crystal; symmetry; case; method; remark; result
Sc6P2Se3As; C2/m; -; ML-r²SCAN; -; bulk modulus K 92 GPa
YZr₄O₃N₃I₄; Pmm2; -; ML-r2SCAN+U; -; bulk modulus K 34 GPa
Fe5B3; I4/mcm; (211) surface; ML-PBEsol; -; E_vac − EF 5.0 eV
Ag₄GaTe₂I₃; I4̄m2; -; ML-DD-RSH-CAM with spin-orbit coupling; -; predicted band gap Eg 1.8 eV
Ca3In2N4; C2/c; N on In's site; ML-HSE06; further charges may be stable; (−/0) defect level above the top of the valence band 1.6 eV
Si(110) with a ScRh₃ overlayer; -; -; ML-r²SCAN; -; interface energy -1.8 J/m2
Li₂Mg₃NpS₆; C2/m; neutral sulfur vacancy (V_S), S-rich; ML-r2SCANh; -; formation energy 3.8 eV
ZnV2O6; Pbcn; Li on Zn's site, in the growth that favours it most; ML-r2SCAN with HSE06 band edges; further charges may be stable; defect formation enthalpy with the Fermi energy at midgap 0.7 eV
LaAlAs2; P21/c; interstitial As; ML-r2SCAN with HSE06 band edges; further charges may be stable; (0/+) defect level above the top of the valence band 0.4 eV
In₀.₆₂₅Al₀.₃₇₅As₀.₉₃₇₅Sb₀.₀₆₂₅/GaSb, pseudomorphic on In₀.₆₂₅Al₀.₃₇₅As(110); -; -; ML-HSE06 with spin–orbit coupling; this method failed a lab check; valence band lineup (In₀.₆₂₅Al₀.₃₇₅As₀.₉₃₇₅Sb₀.₀₆₂₅ measured from GaSb) -0.9 eV
a-Hf₁₆.₈Lu₁₄.₇Bi₅.₁O₆₃.₄; -; -; ML-r2SCAN+rVV10; a learned potential made the glass; elastic modulus (E) 116 GPa
In3Bi4Sb; P-4m2; -; ML-r2SCAN+rVV10; -; shear elastic modulus 12 GPa
GaSb/In0.75Al0.25As0.5Sb0.5 on InP(001); -; -; ML-HSE06 with spin–orbit coupling; this method failed a lab check; conduction band lineup (In₀.₇₅Al₀.₂₅As₀.₅Sb₀.₅ measured from GaSb) -0.4 eV
bcc vanadium; -; Sn at infinite dilution; ML-r²SCAN; -; ΔH_sol (elemental solute reference) -0.5 eV
WCr₂Co₄; Immm; -; ML-PBEsol; -; bulk resistivity at room temperature 47 μΩ cm
Sr₃SnSeS₃; Pmn2₁; -; ML-r²SCAN; -; isotope-pure κph at T = 300 K, averaged over directions (BTE, r2SCAN) 2.6 W/(m·K)